These calculated values have been blurred a little, so none is exact

Task: estimate the approximate HSE06 result for the In_Ga-O_As complex in zinc-blende GaAs (remark: the host may rearrange around O_As(-1)).
Answer: reaction energy gain for In_Ga(0) + O_As(-1) → In_Ga–O_As(-1) 0.54 eV

Q: What does approximate HSE06 give for Ca replacing an Al atom paired with Ge on the Al site in wurtzite AlN in P63mc?
A: The pair binding energy (Ca_Al(0) + Ge_Al(+1) → Ca_Al–Ge_Al(+1)) is -0.29 eV.

Q: What does approximate HSE06 give for Sc on Hf's site next to W on Hf's site in HfZrO4 in Pc (an ordered alloy) (remark: some electrons of Sc_Hf–W_Hf(-4) may be the host's own; some electrons of Sc_Hf–W_Hf(-5) may be the host's own)?
A: The position of the -4/-5 level above the VBM is 5.56 eV.

Q: What does approximate HSE06 give for the Si_Zr-V_Zr pair in monoclinic ZrO2 (remark: the host may rearrange around Si_Zr–v_Zr(0); the host may rearrange around v_Zr(0); v_Zr can rearrange into a lower defect)?
A: The binding energy (Fermi level at the host's own trapped hole's level) is 0.17 eV.

Q: What does approximate HSE06 give for a complex of a Zn_Al substitution and a V_O vacancy in sapphire (Al2O3)?
A: The binding energy (positive if they attract) (Zn_Al(-1) + v_O(+2) → Zn_Al–v_O(+1)) is 1.43 eV.

Q: What does approximate HSE06 give for the 1NN complex of the In_Ga substitutional defect with Hf on the Ga sublattice in β-Ga2O3 in C2/m?
A: The equilibrium binding energy at mid-gap is 0.1 eV.

Task: estimate the approximate HSE06 result for Sn on Hf's site next to interstitial O in monoclinic HfO2 (remark: the host may rearrange around Sn_Hf–O_i(-4)).
Answer: binding energy (Fermi level at the conduction band's bottom) -0.31 eV

Q: What does approximate HSE06 give for a vacancy of Si next to interstitial O in β-Si3N4 (remark: v_Si–O_i(-1) can rearrange into a lower defect; v_Si–O_i can rearrange into a lower defect; v_Si can rearrange into a lower defect)?
A: The binding energy (positive if they attract) (v_Si(-1) + O_i(0) → v_Si–O_i(-1)) is 2.29 eV.